Estimated by a model fitted to DFT

| Compound | Theory | Remark | Result |
|---|---|---|---|
| Ru (10-10) on a monoclinic BiVO4 (010) substrate | estimated r²SCAN+rVV10 | this method failed a lab check: work of separation | work per unit area to separate the interface into two free surfaces 1.45 J m⁻² |
| Im-3m V(100) on P63/mmc Ti(10-10) | estimated r²SCAN+rVV10 | - | work per unit area to separate the interface into two free surfaces 4.44 J m⁻² |
| Ni3Si (111) on a Fe2O3 (0001) substrate | estimated r²SCAN+rVV10 | this method failed a lab check: work of separation | work per unit area to separate the interface into two free surfaces 1.92 J m⁻² |
| IrGe4 (0001) on a Pa (110) substrate | estimated r²SCAN+rVV10 | - | work per unit area to separate the interface into two free surfaces 3.42 J m⁻² |
| Tb (10-10) on a WO3 (001) substrate | estimated r²SCAN+rVV10 | this method failed a lab check: work of separation | work per unit area to separate the interface into two free surfaces 4.06 J m⁻² |
| Li2S (110) on a BeO (10-10) substrate | estimated r²SCAN+rVV10 | - | work per unit area to separate the interface into two free surfaces 0.51 J m⁻² |
| Mo (110) on a SiSe2 (100) substrate | estimated r²SCAN+rVV10 | this method failed a lab check: work of separation | work per unit area to separate the interface into two free surfaces 2.45 J m⁻² |
| Mo2N (101) on a W2C (010) substrate | estimated r²SCAN+rVV10 | - | work per unit area to separate the interface into two free surfaces 5.46 J m⁻² |
| LaCuOSe (102) on a Sr3Sn2O7 (100) substrate | estimated r²SCAN+rVV10 | - | work per unit area to separate the interface into two free surfaces 1.07 J m⁻² |
| Cu (111) on a CaZnF4 (101) substrate | estimated r²SCAN+rVV10 | this method failed a lab check: work of separation | work per unit area to separate the interface into two free surfaces 0.77 J m⁻² |
| P4/nmm Bi2OS2(001) on F-43m CdSe(100) | estimated r²SCAN+rVV10 | - | work per unit area to separate the interface into two free surfaces 0.32 J m⁻² |
| NdGa2 (0001) on a Ru (10-11) substrate | estimated r²SCAN+rVV10 | - | work per unit area to separate the interface into two free surfaces 4.16 J m⁻² |
| CaSO4 (001) on a ZrGeO4 (112) substrate | estimated r²SCAN+rVV10 | - | work per unit area to separate the interface into two free surfaces 0.92 J m⁻² |
| film of Li (110) on Si-terminated X1 oxyorthosilicate-type La2SiO5 (010) | estimated r²SCAN+rVV10 | this method failed a lab check: a work of adhesion's change between two substrates | reversible work per unit area to separate the interface into two free surfaces 1.03 J m⁻² |
| CoB (001) on an YNi2 (100) substrate | estimated r²SCAN+rVV10 | - | work per unit area to separate the interface into two free surfaces 4.09 J m⁻² |
| SrPd2 (100) on a PdGa (100) substrate | estimated r²SCAN+rVV10 | - | work per unit area to separate the interface into two free surfaces 2.36 J m⁻² |
| NbO (100) on a CuMnAs (001) substrate | estimated r²SCAN+rVV10 | - | work per unit area to separate the interface into two free surfaces 3.26 J m⁻² |
| NbIr (101) on a ZrSi2 (010) substrate | estimated r²SCAN+rVV10 | - | work per unit area to separate the interface into two free surfaces 4.55 J m⁻² |
| P4/mmm CoPt(100) on P-3m1 CaCd2As2(0001) | estimated r²SCAN+rVV10 | this method failed a lab check: work of separation | work per unit area to separate the interface into two free surfaces 2.27 J m⁻² |
| film of Hf (0001) on β-YF3-type YF3 (010) | estimated r²SCAN+rVV10 | this method failed a lab check: a work of adhesion's change between two substrates | reversible work per unit area to separate the interface into two free surfaces 0.8 J m⁻² |
| film of CoAl (110) on TiO2 (100) (rutile type) | estimated r²SCAN+rVV10 | this method failed a lab check: a work of adhesion's change between two substrates | reversible work per unit area to separate the interface into two free surfaces 1.25 J m⁻² |
| F-43m GaAs(100) on P4/nmm PrSF(001) | estimated r²SCAN+rVV10 | - | work per unit area to separate the interface into two free surfaces 0.94 J m⁻² |
| CaMg2Bi2 (0001) on an AgLaOS (102) substrate | estimated r²SCAN+rVV10 | - | work per unit area to separate the interface into two free surfaces 1.05 J m⁻² |
| LuRh2 (110) on a Cu (110) substrate | estimated r²SCAN+rVV10 | - | work per unit area to separate the interface into two free surfaces 4.19 J m⁻² |